According to ML-r2SCAN + spin-orbit coupling, As1 O6 Rb1 W1 (C2) has a valence spin splitting coefficient α of 0.078 eV Å.

According to ML-r2SCAN + spin-orbit coupling, Ac1 Ba2 Rb1 S4 (P2/m) has a valence spin splitting coefficient α of 0.000 eV Å.

At the ML-r2SCAN + spin-orbit coupling level, C₅H₉N₂O₈Y (C222₁) shows a valence spin splitting coefficient α of 0.064 eV Å.

At the ML-r2SCAN + spin-orbit coupling level, C₁₂H₁₉AsCl₂N₂ (P1̄) shows a valence spin splitting coefficient α of 0.000 eV Å.

At the ML-r2SCAN + spin-orbit coupling level, Pt4 Sb4 Ti2 Zr1 (I4̄2m) shows a valence spin splitting coefficient α of 0.109 eV Å.

According to ML-r2SCAN + spin-orbit coupling, Ba1 Be2 H8 Zn1 (C2/m) has a valence spin splitting coefficient α of 0.000 eV Å.

According to ML-r2SCAN + spin-orbit coupling, Cu2 H12 Ra3 (P3̄m1) has a valence spin splitting coefficient α of 0.000 eV Å.

At the ML-r2SCAN + spin-orbit coupling level, Ag2 Fr2 Ge1 S4 (Fddd) shows a valence spin splitting coefficient α of 0.000 eV Å.

According to ML-r2SCAN + spin-orbit coupling, Cl6 Cs4 I13 Pa1 Sn2 (P2₁) has a valence spin splitting coefficient α of 0.118 eV Å.

At the ML-r2SCAN + spin-orbit coupling level, Ac2 S4 Sr1 (C2/m) shows a valence spin splitting coefficient α of 0.000 eV Å.

According to ML-r2SCAN + spin-orbit coupling, ordered Ba₀.₂Ca₀.₈S (C2/m) has a valence spin splitting coefficient α of 0.000 eV Å.

At the ML-r2SCAN + spin-orbit coupling level, Br7 Rb2 Tl1 (I4/mmm) shows a valence spin splitting coefficient α of 0.000 eV Å.